Machine-learned estimates follow: all values approximate what the named method would give, and none is a calculation or measurement. Some random noise has been added.

With exchange and correlation described by ML-estimated r2SCAN, the interface segregation energy for the Al_Si substitutional defect at the plane of contact between PdTe and Si(111) (remark: an idealized interface) is -1.7 eV.
Result for monolayer MoS2 with an added Pd atom on top of the layer sitting right next to the Zr adatom, ML-estimated HSE06 level, defect binding energy (pair and separate parts all uncharged, positive means bound): 1.54 eV.
Using ML-estimated HSE06, we find that the neutral complex binding energy for the first-neighbour pair formed by As at a site normally held by S and a single Ag interstitial in zinc-blende ZnS is 3.6 eV.
[ML-estimated r2SCAN] The segregation energy per atom (most stable interface position minus a position inside the semiconductor) for Sn at a site normally held by Si at the plane of contact between Ag and SiGe(001) (remark: an idealized interface) is -0.3 eV.
Based on ML-estimated HSE06, the neutral binding energy (referenced to the two isolated neutral defects, positive if pairing is favoured) for Sb occupying one O site and substitutional N on the O site on neighbouring sites in ZrSiO4 is estimated at about 1.28 eV.
The ML-estimated HSE06 data give the pairing energy (isolated neutral defects minus neutral pair, positive if bound) for an extra Cr atom on the monolayer with an added O atom on top of the layer as its nearest neighbour in monolayer MoSe2 as 2.5 eV.
Our ML-estimated HSE06 estimate of the pair binding energy (neutral charge states, negative if unbound) for a complex of In at a site normally held by B and an extra Ta atom between lattice sites at nearest-neighbour separation in cubic BN is about 1.0 eV.
As for W(110) deposited over H impurities at 4.8e14 cm⁻² on SiO2(111) (α-cristobalite structure) (remark: this method failed a lab check: a work of adhesion's change between two substrates), the work of separation with ML-estimated r2SCAN+rVV10 comes out at 1.24 J/m².
Density functional theory with ML-estimated HSE06 puts the association energy (energy released on pairing, with all species neutral) for a single Ga atom replacing Si and Co at an interstitial site on neighbouring sites in silicon at 1.4 eV.
The value we adopt for the ML-estimated r2SCAN+rVV10 relaxed separation energy per unit area of the Rh(001)/ZrSiO4(101) (zircon structure) boundary decorated with 5.1 atoms/nm² of P (remark: this method failed a lab check: a work of adhesion's change between two substrates) is about 1.3 J/m2.
In the case of the Ta(110)/TiO2-ended cubic perovskite-type SrTiO3(001) interface after the addition of C at 0.45 monolayer coverage (remark: this method failed a lab check: a work of adhesion's change between two substrates), the work of separation (relaxed, with the impurity staying on whichever surface gives the lower energy) from ML-estimated r2SCAN+rVV10 is 2.7 J/m².
When an interstitial S atom attached to the vacancy-dopant cluster BV in Si (Fd-3m) is treated with ML-estimated HSE06, the incremental binding energy (separate cluster and interstitial minus the combined complex, all neutral) is 5.5 eV.
As for the Pd(111)/MoO2(-101) (tugarinovite structure) interface with Cr at a coverage of 1/4 ML (remark: this method has passed no lab check, and failed one on pairs that react), the relaxed separation work (lower of the values for leaving the impurity on the film or on the substrate) with ML-estimated r2SCAN+rVV10 comes out at 2.28 J/m².
At the ML-estimated HSE06 level, the pair stabilization energy (energy saved by combining two neutral defects into a neutral complex) for a complex of Au at an interstitial site and Ge on the Al sublattice at nearest-neighbour separation in AlAs (F-43m) is 1.22 eV.
For a defect pair in Sc2O3 (Ia-3) with Sn on the Sc sublattice next to one Ti atom in an interstitial position, ML-estimated HSE06 gives the pairing energy (isolated neutral defects minus neutral pair, positive if bound) as 0.47 eV.
The ML-estimated r2SCAN value of the segregation energy (dopant energy at the best interface site minus that inside the semiconductor) for the Mo interstitial at the boundary between SiGe(110) and a film of Cd (remark: an idealized interface) is about -1.3 eV.
